Predictions of a model fitted to DFT.

Formula; Space group; Case; Theory; Remark; Result
non-crystalline Ga0.06Ge0.14Se0.8; -; -; ML-r²SCAN+rVV10; a learned potential made the glass; ΔEf -0.13 eV atom⁻¹
K2SiF6(110) [Fm-3m] on Y6WO12(01-12) [R-3]; -; -; ML-r²SCAN+rVV10; this method failed a lab check; work of separation W_sep 0.87 J/m²
cubic Ag3TaS4; P-43m, cubic; for T = 300 K; ML-r²SCAN+rVV10; -; isotope-pure lattice thermal conductivity (LTC) 1.87 W/m-K
trigonal BaCu2GeSe4; P3_121, trigonal; Cr at the Cu position, at the allowed chemical potentials that minimize its formation energy; ML-r²SCAN+rVV10 with HSE06 band edges; further charges may be stable; defect formation energy E^f for a mid-gap Fermi level 1.44 eV
Ba2La2Bi3; P1; Bi migration by the interstitial mechanism, path: the easiest; ML-r²SCAN+rVV10 on a learned potential's paths; -; activation barrier for hopping 0.66 eV
ZrMnOTe2; C2/m; at 300 K; ML-r2SCAN; -; isotope-pure lattice thermal conductivity (LTC) 2.20 W/m-K
hexagonal La2CuAl3; P6/mmm, hexagonal; (20-21)-oriented surface; ML-r2SCAN; -; WF 3.27 eV
monoclinic TiO3; P2_1/m, monoclinic; H interstitial; ML-r²SCAN+rVV10 with HSE06 band edges; further charges may be stable; donor level (+/0) above Ev 2.41 eV
amorphous Hf64Ga32Sc4 oxynitride with 6% N; -; -; ML-r²SCAN+rVV10; a learned potential made the glass; Young's modulus 141 GPa
HfFeO3; Pnma; -; ML-r²SCAN+U; without LO-TO splitting; ω_max(Γ) 701 cm^-1
tetragonal yttrium oxide bromide; P4/nmm, tetragonal; -; ML-r²SCAN+rVV10; without LO-TO splitting; ω_max(Γ) 542 cm^-1
non-crystalline Ge0.05As0.31Te0.64; -; -; ML-HSE06; a learned potential made the glass; estimated electronic gap not counting tail states 1.31 eV